# Properties predicted by machine learning for known or invented materials (not first-principles results)

With ML-r2SCAN, we obtain for LiAlB4C4 (C2/m) (at a temperature of 300 K) an isotopically pure lattice thermal conductivity of 37 W/(m·K). Calculations on Li2FeSiSe4 (Pmn2_1) (at a temperature of 300 K) with ML-r2SCAN+rVV10 yield an isotopically pure lattice thermal conductivity of 4.9 W/(m·K). With ML-r2SCAN, we obtain for Gd3MnGaS7 (P6_3) (at a temperature of 300 K) an isotopically pure lattice thermal conductivity of 1.73 W/(m·K). Calculations on Ni3P2Se6S2 (P-3m1) (at a temperature of 300 K) with ML-r2SCAN+rVV10 yield an isotopically pure lattice thermal conductivity of 2.99 W/(m·K). Calculations on MnV4S8 (C2/m) with ML-r2SCAN yield a mean κ_lat at 300 K with no phonon–isotope scattering (r2SCAN phonon BTE) of 4.9 W/(m·K). With ML-r2SCAN, we obtain for RbPb2IO6 (P2_1/c) a mean κ_lat at 300 K with no phonon–isotope scattering (r2SCAN phonon BTE) of 0.78 W/(m·K). Calculations on Y2Pd2O7 (Fd-3m) (temperature: 300) with ML-r2SCAN yield a mean κ_lat at 300 K with no phonon–isotope scattering (r2SCAN phonon BTE) of 15.7 W/(m·K). With ML-r2SCAN+U+rVV10, we obtain for GaCoF3 (C2/c) (at a temperature of 300 K) an isotopically pure lattice thermal conductivity of 1.86 W/(m·K). Calculations on CdAu(PO4)2 (C2/m) (at a temperature of 300 K) with ML-r2SCAN yield an isotopically pure lattice thermal conductivity of 3.7 W/(m·K). With ML-r2SCAN+rVV10, we obtain for Ba4Sb2S (I-42d) (at a temperature of 300 K) an isotopically pure lattice thermal conductivity of 0.99 W/(m·K). With ML-r2SCAN+rVV10, we obtain for SrMg2Bi2 (P-3m1) a mean κ_lat at 300 K with no phonon–isotope scattering (r2SCAN phonon BTE) of 6.0 W/(m·K). With ML-r2SCAN, we obtain for SrCa2Ti2H14 (I4/mmm) (at a temperature of 300 K) an isotopically pure lattice thermal conductivity of 9.6 W/(m·K).